ML-HSE06 + SOC predicts that Al0.8125Ga0.1875P/Al0.875Ga0.125P on GaAs(001) (remark: this method failed a lab check) has a VBO (Al0.8125Ga0.1875P − Al0.875Ga0.125P) of 0.04 eV.

ML-r2SCAN+rVV10 predicts that a bilayer of PdI2O6 (remark: this method failed a lab check) has an ideal work of separation of 0.803 J/m^2.

ML-hybrid DFT (HSE06) gives Al on Ge's site in Be2Ge2As3P (C2) (remark: further charges may be stable) a (0/−) CTL above the VBM of 0.03 eV.

ML-r2SCAN+rVV10 predicts that P21/m TaSe3(10-1) on Fm-3m BaSe(100) (remark: this method failed a lab check) has a work of separation W_sep of 0.33 J/m^2.